Bi3N2F3 in C2/m / ML-r2SCANh / high-frequency relative permittivity: 5.16
cesium lithium hafnium selenide (Cs<sub>2</sub>Li<sub>2</sub>HfSe<sub>4</sub>) in P-1, triclinic / ML-HSE / high-frequency relative permittivity: 3.86
B<sub>2</sub>AsSb in I-42d, tetragonal / ML-r²SCAN / electronic contribution to the dielectric constant from r2SCAN: 11.0
ordered Cs<sub>0.875</sub>Rb<sub>0.125</sub>AgS in P1, triclinic / ML-HSE / high-frequency relative permittivity: 3.95
SnTiMn<sub>2</sub>Li<sub>4</sub>O<sub>8</sub> in P4<sub>1</sub>22, tetragonal / ML-r2SCAN+U and HSE06 / high-frequency relative permittivity: 3.87
NbSnSrKO<sub>6</sub> in F-43m, cubic / ML-r²SCAN / electronic contribution to the dielectric constant from r2SCAN: 4.28
thallium niobium selenide (TlNbSe<sub>3</sub>) in P2<sub>1</sub>/c, monoclinic / ML-r²SCAN / electronic contribution to the dielectric constant from r2SCAN: 12.8
Tl<sub>4</sub>SiS<sub>4</sub> in Cc, monoclinic / ML-r²SCAN / electronic contribution to the dielectric constant from r2SCAN: 7.16
SbO<sub>5</sub>As in Pnma, orthorhombic / ML-r²SCAN / high-frequency relative permittivity: 3.18
AlBeCuSi<sub>2</sub>S<sub>7</sub> in P3<sub>1</sub>, trigonal / ML-HSE / high-frequency relative permittivity: 5.14
Sn<sub>2</sub>Ag<sub>3</sub>Be<sub>2</sub>NaF<sub>16</sub> in Cc, monoclinic / ML-r²SCAN / high-frequency relative permittivity: 2.25
MnPt(BO3)2 in C2/m / ML-r2SCAN+U and HSE06 / high-frequency relative permittivity: 4.38
Ga<sub>7</sub>Ge<sub>9</sub>O<sub>24</sub> in R3, rhombohedral / ML-r²SCAN / electronic contribution to the dielectric constant from r2SCAN: 3.81
NiP<sub>2</sub>O<sub>6</sub> in P-42m, tetragonal / ML-PBEsol+U / high-frequency relative permittivity: 2.95
TiAlSrNaO<sub>5</sub> in C2, monoclinic / ML-r²SCAN / high-frequency relative permittivity: 3.75
NaSiO<sub>3</sub> in Pmm2, orthorhombic / ML-r²SCAN / electronic contribution to the dielectric constant from r2SCAN: 2.27
Cd<sub>6</sub>H<sub>12</sub>MgO<sub>14</sub>P<sub>2</sub> in P-1, triclinic / ML-r2SCAN and r2SCAN+rVV10 / high-frequency relative permittivity: 3.09
C<sub>15</sub>H<sub>18</sub>N<sub>2</sub>O<sub>2</sub> in P1, triclinic / ML-r²SCAN / high-frequency relative permittivity: 2.72
NaLi4F5 in I4/m / ML-r²SCAN / electronic contribution to the dielectric constant from r2SCAN: 1.97
radium manganese niobium fluoride (RaMnNb<sub>4</sub>F<sub>24</sub>) in C2/m, monoclinic / ML-HSE / high-frequency relative permittivity: 2.25
CoV2O6 in Amm2 / ML-HSE06, on the structure from r2SCAN+U / high-frequency relative permittivity: 4.11
rhodium vanadium fluoride (Rh<sub>2</sub>VF<sub>8</sub>) in C2/m, monoclinic / ML-r2SCAN+U / high-frequency relative permittivity: 4.71
GaYO<sub>2</sub>Te in Cmc2<sub>1</sub>, orthorhombic / ML-HSE / high-frequency relative permittivity: 5.66
MoAlLu<sub>2</sub>P<sub>3</sub>O<sub>15</sub> in P-1, triclinic / ML-r²SCAN / high-frequency relative permittivity: 3.30